Surrogate-model predictions

When interstitial O adjacent to a La-for-Hf substitution in m-hafnium dioxide is calculated with estimated DFT-HSE06, the binding energy (positive if they attract) (La_Hf(0) + O_i(+2) → La_Hf–O_i(+2)) is 0.96 eV. When a Ga-for-C substitution adjacent to an Au-for-C substitution in 4H-carborundum [P63mc] is calculated with ML-estimated DFT-HSE06, the binding energy (positive if they attract) (between neutral defects) is 1.1 eV. When La on Ga's site next to interstitial H in zinc-blende GaAs [F-43m] is calculated with surrogate DFT-HSE06, the binding energy (positive if they attract) (Fermi level at the conduction band's bottom) is 0.29 eV. When substitutional vanadium adjacent to substitutional vanadium in germanium (Ge) is calculated with surrogate DFT-HSE06, the binding energy (positive if they attract) (vanadium_Ge(-1) + vanadium_Ge(+1) → vanadium_Ge–vanadium_Ge(0)) is 0.99 eV. When a K-for-Hf substitution adjacent to a B-for-Si substitution in zircon-type hafnium orthosilicate is calculated with ML-estimated DFT-HSE06, the binding energy (positive if they attract) (B_Si(0) + K_Hf(+1) → B_Si–K_Hf(+1)) is 1.58 eV. When Cl on N's site next to Hf on B's site in BN [F-43m] is calculated with ML-predicted DFT-HSE06, the binding energy (positive if they attract) (Cl_N(0) + Hf_B(0) → Cl_N–Hf_B(0)) is 2.21 eV. When Fe on Ga's site next to interstitial O in zinc-blende GaP [F-43m] is calculated with ML-estimated DFT-HSE06, the binding energy (positive if they attract) (Fermi level at the valence band's top) is 0.22 eV. We ran estimated DFT-HSE06 on the Cl interstitial adjacent to a Mg-for-Ga substitution in gallium(III) nitride (GaN) and found that its binding energy (positive if they attract) (Mg_Ga(-1) + Cl_i(0) → Mg_Ga–Cl_i(-1)) is 0.65 eV. We ran ML-predicted DFT-HSE06 on B on Si's site next to interstitial C in zinc-blende SiGe [F-43m] (an ordered alloy) and found that its binding energy (positive if they attract) (B_Si(-1) + C_i(0) → B_Si–C_i(-1)) is 0.77 eV. When C on O's site next to W on Ti's site in anatase TiO2 [I41/amd] is calculated with ML-estimated DFT-HSE06, the binding energy (positive if they attract) (Fermi level at mid-gap) is -1.07 eV. We ran ML-DFT-HSE06 on the vanadium interstitial adjacent to an As-for-O substitution in c-indium sesquioxide and found that its binding energy (positive if they attract) (As_O(-1) + vanadium_i(+1) → As_O–vanadium_i(0)) is 1.07 eV. We ran estimated DFT-HSE06 on a Sr-for-Y substitution adjacent to a Li-for-Y substitution in C-type yttrium(III) oxide and found that its binding energy (positive if they attract) (Li_Y(+1) + Sr_Y(-1) → Li_Y–Sr_Y(0)) is 1 eV. We ran ML-estimated DFT-HSE06 on a Si-for-O substitution adjacent to a Sc-for-La substitution in hexagonal lanthanum(III) oxide and found that its binding energy (positive if they attract) (Fermi level at mid-gap) is 1.32 eV. When a P-for-N substitution adjacent to a Li-for-Si substitution in beta-trisilicon tetranitride [P63/m] is calculated with ML-DFT-HSE06, the binding energy (positive if they attract) (Li_Si(+1) + P_N(+2) → Li_Si–P_N(+3)) is 6.94 eV. When an O-for-As substitution adjacent to a F-for-As substitution in aluminium arsenide (AlAs) is calculated with ML-estimated DFT-HSE06, the binding energy (positive if they attract) (F_As(+1) + O_As(+1) → F_As–O_As(+2)) is 0.42 eV. We ran estimated DFT-HSE06 on a Sn-for-Zn substitution adjacent to a Br-for-O substitution in zinc(II) oxide (ZnO) and found that its binding energy (positive if they attract) (Br_O(+1) + Sn_Zn(+1) + e⁻ → Br_O–Sn_Zn(+1)) is -0.4 eV. When a S-for-O substitution adjacent to a B-for-Zr substitution in monoclinic zirconium oxide [P21/c] is calculated with ML-predicted DFT-HSE06, the binding energy (positive if they attract) (Fermi level at mid-gap) is 1.88 eV. We ran estimated DFT-HSE06 on interstitial F adjacent to a Sb-for-Ca substitution in calcium difluoride (CaF2) [Fm-3m] and found that its binding energy (positive if they attract) (between neutral defects) is 5.41 eV. When a Ti-for-Be substitution adjacent to a N-for-O substitution in wurtzite beryllia is calculated with surrogate DFT-HSE06, the binding energy (positive if they attract) (between neutral defects) is 4.36 eV. We ran surrogate DFT-HSE06 on interstitial Fe next to interstitial H in α-quartz SiO2 [P3221] and found that its binding energy (positive if they attract) (Fe_i(+1) + H_i(+1) → Fe_i–H_i(+2)) is -1.15 eV. When the vanadium interstitial adjacent to a La-for-Al substitution in alpha-aluminium oxide is calculated with estimated DFT-HSE06, the binding energy (positive if they attract) (between neutral defects) is 0.55 eV. We ran ML-estimated DFT-HSE06 on the Mn interstitial adjacent to a F-for-Se substitution in 2H-tungsten(IV) selenide and found that its binding energy (positive if they attract) (F_Se(0) + Mn_i(+1) → F_Se–Mn_i(+1)) is 1.02 eV. We ran estimated DFT-HSE06 on Ga on La's site next to Y on La's site in rhombohedral LaAlO3 [R-3c] and found that its binding energy (positive if they attract) (between neutral defects) is 0.07 eV. When a P-for-Si substitution adjacent to a Li-for-Si substitution in sinoite (disilicon dinitride oxide) is calculated with ML-DFT-HSE06, the binding energy (positive if they attract) (Li_Si(-2) + P_Si(+1) → Li_Si–P_Si(-1)) is 2.05 eV.